Surrogate-model predictions

According to ML-estimated r2SCAN+rVV10, the interface between V(110) and NiSi(210) (MnP structure) (remark: this method has passed no lab check, and failed one on pairs that react) has a work of separation of 4.4 J/m².

According to ML-estimated r2SCAN+rVV10, Hf5Si3(10-10) [P63/mcm] with a Ti6Ge5(010) [Ibam] overlayer has a work of separation of 4.6 J/m².

At the ML-estimated r2SCAN+rVV10 level, P63/mmc Co(10-10) on Cmcm ZrGe2(001) shows a work of separation of 3.3 J/m².

According to ML-estimated r2SCAN+rVV10, Cmcm NbB(010) on I4/mmm Ba2ZrO4(001) (remark: this method failed a lab check: work of separation) has a work of separation of 1.1 J/m².

According to ML-estimated r2SCAN+rVV10, TiIr3(100) [Pm-3m] with an Ir3Ge7(100) [Im-3m] overlayer has a work of separation of 4.2 J/m².

According to ML-estimated r2SCAN+rVV10, InP(100) [F-43m] with a FeRh(100) [Pm-3m] overlayer (remark: this method failed a lab check: work of separation) has a work of separation of 2.8 J/m².

At the ML-estimated r2SCAN+rVV10 level, CuAu3(100) [Pm-3m] with a TaO2(100) [P42/mnm] overlayer shows a work of separation of 1.1 J/m².

At the ML-estimated r2SCAN+rVV10 level, HfH2(101) [I4/mmm] with a NbTe2(20-1) [C2/m] overlayer shows a work of separation of 0.9 J/m².

At the ML-estimated r2SCAN+rVV10 level, GaGeTe(0001) [R-3m] with a Nb5Te4(100) [I4/m] overlayer (remark: this method failed a lab check: work of separation) shows a work of separation of 0.2 J/m².

At the ML-estimated r2SCAN+rVV10 level, BaTiO3(100) [P4mm] with a Co2AlSi2(0001) [P-3m1] overlayer (remark: this method failed a lab check: work of separation) shows a work of separation of 1.3 J/m².

According to ML-estimated r2SCAN+rVV10, NbO(110) [Pm-3m] with a Mo3B2(201) [P4/mbm] overlayer has a work of separation of 3.4 J/m².

According to ML-estimated r2SCAN+rVV10, AgCd2GaS4(100) [Pmn21] with a Ba2ZnAs2(010) [Ibam] overlayer has a work of separation of 1.1 J/m².

At the ML-estimated r2SCAN+rVV10 level, CaAg(001) [Cmcm] with a Zr5Te4(100) [I4/m] overlayer shows a work of separation of 0.9 J/m².

At the ML-estimated r2SCAN+rVV10 level, I4/mmm In(101) on Fm-3m Ca(110) shows a work of separation of 1.8 J/m².

At the ML-estimated r2SCAN+rVV10 level, Ti5Se4(100) [I4/m] with a Pm(0001) [P63/mmc] overlayer shows a work of separation of 1.6 J/m².

At the ML-estimated r2SCAN+rVV10 level, Pm-3m BaMoO3(100) on I-43d Y2C3(100) shows a work of separation of 2.7 J/m².

According to ML-estimated r2SCAN+rVV10, the interface between Ni(001) and Ti-terminated Ti2AlC(0001) (211 MAX structure) (remark: this method has passed no lab check, and failed one on pairs that react) has a work of separation of 5.3 J/m².

According to ML-estimated r2SCAN+rVV10, Nb3B2(111) [P4/mbm] with an Y4C5(110) [Pbam] overlayer has a work of separation of 3.3 J/m².

At the ML-estimated r2SCAN+rVV10 level, SrAg5(11-21) [P6/mmm] with a ZrN(100) [Fm-3m] overlayer shows a work of separation of 1.5 J/m².

At the ML-estimated r2SCAN+rVV10 level, Cu2CdSnTe4(103) [I-42m] with a Pd(100) [Fm-3m] overlayer (remark: this method failed a lab check: work of separation) shows a work of separation of 2.5 J/m².

At the ML-estimated r2SCAN+rVV10 level, CuPN2(110) [I-42d] with a Ca2SnO4(010) [Pbam] overlayer shows a work of separation of 1.8 J/m².

According to ML-estimated r2SCAN+rVV10, R32 Ni3S2(10-11) on P4/mmm FePt(101) has a work of separation of 2.1 J/m².

According to ML-estimated r2SCAN+rVV10, CaCrO4(110) [I41/amd] with an YRh2(111) [Fd-3m] overlayer (remark: this method failed a lab check: work of separation) has a work of separation of 1.8 J/m².

At the ML-estimated r2SCAN+rVV10 level, CdS(110) [F-43m] with a Zn2SnO4(010) [Imma] [spinel (110)] overlayer shows a work of separation of 1.4 J/m².

At the ML-estimated r2SCAN+rVV10 level, SrHfO3(001) [Pnma] with a Cd(10-10) [P63/mmc] overlayer (remark: this method failed a lab check: work of separation) shows a work of separation of 0.7 J/m².

At the ML-estimated r2SCAN+rVV10 level, BeS(111)A [F-43m] with a PtSi(100) [Pnma] overlayer (remark: this method failed a lab check: work of separation) shows a work of separation of 1.5 J/m².

According to ML-estimated r2SCAN+rVV10, CdP2(100) [Pna21] with a VIr3(110) [Pm-3m] overlayer (remark: this method failed a lab check: work of separation) has a work of separation of 2.8 J/m².

At the ML-estimated r2SCAN+rVV10 level, NbRh3(110) [Pm-3m] with a ZrRh3(100) [Pm-3m] overlayer shows a work of separation of 5.2 J/m².

At the ML-estimated r2SCAN+rVV10 level, the interface between Sr(111) and C-terminated Ti3AlC(001) (antiperovskite structure) (remark: this method has passed no lab check, and failed one on pairs that react) shows a work of separation of 1.4 J/m².

According to ML-estimated r2SCAN+rVV10, P4/mmm Ba2Nb5O9(001) on Pm-3m TiTc(110) has a work of separation of 2.2 J/m².

According to ML-estimated r2SCAN+rVV10, Re(0001) on HfO2(100) (polar orthorhombic hafnia structure) (remark: this method failed a lab check: a work of adhesion's change between two substrates) has a work of separation of 1.7 J/m².

According to ML-estimated r2SCAN+rVV10, Ni(111) on CaCO3(10−14) (calcite structure) (remark: this method failed a lab check: a work of adhesion's change between two substrates) has a work of separation of 0.9 J/m².